| Compound | Symmetry | Case | Functional | Remark | Result |
|---|---|---|---|---|---|
| Ac2MgO6Sn | #14 | carbon replacing oxygen | ML-hybrid DFT (HSE06) | further charges may be stable | (-/0) thermodynamic transition level above the valence band edge 3.36 eV |
| Ag2HgSe6SrZn3 | #164 | - | ML-HSE06 + spin-orbit coupling | - | effective mass of electrons 0.139 m_0 |
| InAg4BiSe3S3 | Cc | In and Ag on each other's sites, charge: 0 | ML-DFT (r2SCAN) | - | antisite pair formation energy (nearby sites) 0.27 eV |
| CaCsSb | #129 | - | ML-HSE06 with spin-orbit coupling | - | estimated band gap 2.05 eV |
| vanadium oxyhydroxide | #87 | neutral vacant vanadium site, μ_V at the V-rich limit | ML-DFT (r2SCAN) | - | formation energy E_f 5.17 eV |
| polar orthorhombic zirconia | - | silicon replacing zirconium | ML-r2SCAN with HSE06 band edges | further charges may be stable | (-/0) thermodynamic transition level above the valence band edge 4.83 eV |
| InAs0.1875P0.6875Sb0.125/Al0.125In0.875P heterojunction grown on AlAs0.3125Sb0.6875(001) | - | - | ML-HSE06 + spin-orbit coupling | this method failed a lab check | valence band offset of InAs0.1875P0.6875Sb0.125 with respect to In0.875Al0.125P 0.28 eV |
| Cu3Ge2LiO6 | #167 | - | ML-DFT (r2SCAN) | - | average linear thermal expansion coefficient at 300 K 8.5 ×10⁻⁶ K⁻¹ |
| BC3La3 | #123 | - | ML-hybrid DFT (HSE06) | - | estimated band gap 0.00 eV |
| ScMn5Pt6 | Cmmm | - | ML-DFT (r2SCAN) | - | plasma frequency 3.08 eV |
| In0.75Al0.25As0.375P0.625/InP0.75As0.25 heterojunction grown on In0.75Al0.25As(001) | - | - | ML-HSE06 + spin-orbit coupling | this method failed a lab check | valence band offset of In0.75Al0.25As0.375P0.625 with respect to InAs0.25P0.75 0.00 eV |
| GaMnNpS6 | #15 | - | ML-r2SCAN+U | - | estimated band gap 0.29 eV |